Surrogate-model predictions

When a hexagonal AuSn(10-10)/rhombohedral AgScO$_{2}$(0001) junction is calculated with surrogate r2SCAN+rVV10 (remark: this method failed a lab check: work of separation), the work of separation is 2.2 J/m².
When a cubic TiIr$_{3}$(111)/palmierite-type Ba$_{3}$P$_{2}$O$_{8}$(0001) junction is calculated with surrogate r2SCAN+rVV10 (remark: this method failed a lab check: work of separation), the work of separation is 0.8 J/m².
When the SrSiO3(11-1) [C2/c]/K2PtCl4(201) [P4/mmm] interface is calculated with surrogate r2SCAN+rVV10, the work of separation is 0.6 J/m².
We ran surrogate r2SCAN+rVV10 on an orthorhombic Nb$_{2}$B$_{3}$(010)/orthorhombic InBr(010) junction (remark: this method failed a lab check: work of separation) and found that its work of separation is 1.3 J/m².
We ran surrogate r2SCAN+rVV10 on an orthorhombic NiSi(001)/wurtz-stannite AgCd$_{2}$GaS$_{4}$(110) junction (remark: this method failed a lab check: work of separation) and found that its work of separation is 1.2 J/m².
We ran surrogate r2SCAN+rVV10 on an orthorhombic Sr$_{2}$Sn(100)/trigonal SiO$_{2}$(10-10) junction and found that its work of separation is 2.5 J/m².
We ran surrogate r2SCAN+rVV10 on a cubic YZn(100)/monoclinic NdS$_{2}$(100) junction (remark: this method failed a lab check: work of separation) and found that its work of separation is 2 J/m².
When a bcc Na(111)/MAX-phase V$_{2}$GaC(0001) junction is calculated with surrogate r2SCAN+rVV10, the work of separation is 1.5 J/m².
When an orthorhombic SrSn(010)/orthorhombic AlGaN$_{2}$(010) [wurtzite (10-10)] junction is calculated with surrogate r2SCAN+rVV10 (remark: this method failed a lab check: work of separation), the work of separation is 1.6 J/m².
We ran surrogate r2SCAN+rVV10 on a cubic CoSi$_{2}$(111)/cubic BaF$_{2}$(111) junction (remark: this method failed a lab check: work of separation) and found that its work of separation is 0.7 J/m².
We ran surrogate r2SCAN+rVV10 on a hexagonal Pt$_{2}$Si$_{3}$(0001)/cubic AlAs(111)A junction (remark: this method failed a lab check: work of separation) and found that its work of separation is 1.7 J/m².
We ran surrogate r2SCAN+rVV10 on a cementite-type Cr$_{3}$C(011)/hexagonal GaN(10-10) junction (remark: this method failed a lab check: work of separation) and found that its work of separation is 3.2 J/m².